ML-r²SCAN+rVV10 gives the 1L-PdS₂/RuAl(110) interface an unrelaxed work of adhesion of 2.84 J m⁻².